tungsten disulfide monolayer in contact with molybdenum (111) was studied in ML-r2SCAN+rVV10, where its work per unit area to rigidly separate the interface equals 1.58 J/m^2.
platinum disulfide monolayer in contact with arsenic (0001) was studied in ML-r2SCAN+rVV10, where its work per unit area to rigidly separate the interface equals 0.28 J/m^2.
gallium(II) sulfide monolayer in contact with HfSiS was studied in ML-r2SCAN+rVV10, where its work per unit area to rigidly separate the interface equals 0.25 J/m^2.
Within ML-r2SCAN+rVV10, platinum ditelluride monolayer in contact with cadmium (10-10) is found to have a work per unit area to rigidly separate the interface of 0.52 J/m^2.